Surrogate-model predictions

CrN(100) (Fm3̄m) on a CsPbBr₃(100) (Pm3̄m) substrate; ML-r²SCAN+rVV10; W_sep: 0.69 J/m2
Ti₃AlC(111) (Pm3̄m) on a BaMg₂As₂(0001) (P3̄m1) substrate; ML-r²SCAN+rVV10 (remark: this method failed a lab check: work of separation); W_sep: 1.55 J/m2